We used a machine-learned model to estimate what the named method would give for every value below; these are not calculations or measurements. Some random noise has been added.

The ML-hybrid DFT (HSE06) result for the vacancy-dopant cluster binding energy (amount by which the neutral cluster lies below all its isolated neutral parts) of a dopant-vacancy complex of composition SiSn3V in α-Ge is 1.5 eV.
The ML-hybrid DFT (HSE06) result for the pairing energy for neutral pair from neutral constituents (isolated defects minus complex) of F substituting for O complexed with Co at an interstitial site in rutile TiO2 (P42/mnm, No. 136) is -0.74 eV.
For the relaxed separation work for the Cd(0001)/Ti2N(110) (anti-rutile structure) interface with H at a coverage of 1.57 ML (remark: not checked against measurements), the ML-DFT (r2SCAN) value is about 0.71 J m-2.
System: Si on Ga's site next to Sn on In's site in InGaZnO4 (P2/m, an ordered alloy); functional: ML-hybrid DFT (HSE06); binding energy (positive if they attract) (between neutral defects): about 0.4 eV.
Property: trapping energy (energy released when the neutral cluster binds one more neutral interstitial); system: interstitial Ta attached to the vacancy-centred Sn3V cluster in diamond cubic Si (Fd-3m); ML-hybrid DFT (HSE06) value: 2.19 eV.
Density functional theory with ML-hybrid DFT (HSE06) puts the E$_{bind}$ (energy released on pairing) for neutral pair from neutral constituents for the C$_\text{Se}$–Sc$_\text{i}$ center in 2H-tungsten diselenide (P6$_{3}$/mmc) at 2.6 eV.
Applied to the HfZn2/Si(110) interface with interstitial Ag (remark: an idealized interface), ML-DFT (r2SCAN) gives the bulk-to-interface transfer energy (dopant energy at the best interface site minus that in the semiconductor) as -2.79 eV.
ML-hybrid DFT (HSE06) puts the association energy (neutral defects, isolated defects minus complex) for Fe on Ge's site next to interstitial N in diamond-cubic Ge (Fd-3m) at 1.96 eV.
For a vacancy of N next to interstitial B in BN (F-43m), the complex binding energy (positive = bound) for neutral pair from neutral constituents expected from ML-hybrid DFT (HSE06) is about 6.3 eV.
Q: What is the ML-DFT (r2SCAN) best-site segregation energy for an interface between a-AlLaO3 and Ge(001) containing the Ni_i defect (remark: an idealized interface; a learned potential made the glass)? A: about -0.7 eV.
In this work, the interfacial dopant segregation energy for an interface between NiGe and SiGe(110) containing an extra Pd atom between lattice sites (remark: an idealized interface) at the ML-DFT (r2SCAN) level is -1.85 eV.
[ML-hybrid DFT (HSE06)] The pairing energy (neutral defects, positive = bound) for a substitutional F atom adjacent to an interstitial N atom in Ge is 2.5 eV.
Modelling interstitial Sc at the boundary between Si(110) and a film of CoSi2 (remark: an idealized interface) with ML-DFT (r2SCAN), one finds that the energy of segregation (dopant at the optimal interface site minus dopant in the semiconductor) is -2.06 eV.
